# ML estimates for known or invented materials (not simulated directly)

PdTi₃N (space group Cmmm) was studied in ML-r2SCAN, where its characteristic Debye temperature Θ equals 524 K.

AgRb₂I₃ (space group Pnma) was studied in ML-r2SCAN, where its cell volume per atom equals 42 Å^3/atom.

Rb3DyV2O8 (space group C2/m) was studied in ML-r²SCANh (remark: 4f levels left out), where its predicted minimum direct energy gap equals 4.9 eV.

PtCu3Si2 (space group Cmmm) was studied in ML-r2SCAN, where its imaginary dielectric function ε2 (interband only) at 1.5 eV equals 26.

Within ML-r²SCAN+rVV10 and r²SCAN, Cs₃AsTe₃ (space group C2/c) is found to have an averaged LO-phonon energy ELO of 12 meV.

Within ML-r2SCAN, InRu₃Ge₂ (space group P4/mmm) is found to have a modulus of hydrostatic compression of 212 GPa.

Au₄Y₃Si₂ (space group C2/m) was studied in ML-r2SCAN, where its lightness in the CIE L*a*b* color space equals 78.

Ga₃CrAu₄Ca₂ (space group P-4m2) was studied in ML-r2SCAN, where its atomisation energy per atom including spin-orbit effects equals 3.6 eV/atom.

Ba2AlGa2 (space group R-3m) was studied in ML-r²SCAN+rVV10, where its elastic constant C13 equals 9 GPa.

Within ML-LDA, MgV₅ (space group Cmmm) is found to have a density of states at the Fermi energy of 1.2 per eV per atom.

Al₄AgMg (space group C2/m) was studied in ML-r2SCAN, where its reflectance at 450 nm equals 83 %.

Within ML-r2SCAN, Ir₃Al₆Nb₂TiNd₅ (space group P3m1) is found to have a B/G of 2.3.

Th₂SiN₄ (space group I4/mmm) was studied in ML-r2SCAN, where its conduction-band effective mass parallel to the ab plane equals 0.4 m_e.

Within ML-r2SCAN, Ga₂CuBa (space group P2) is found to have an imaginary dielectric function ε2 (interband only) at 0.75 eV of 35.

Within ML-r2SCAN, the (110) surface plane of MoIn₂O₆ (space group P2₁2₁2₁) is found to have a filled surface-state position with respect to the VB maximum of 0.36 eV.

La₆TeSe₃S₂ (space group P2₁) was studied in ML-r²SCAN+rVV10, where its Young modulus equals 92 GPa.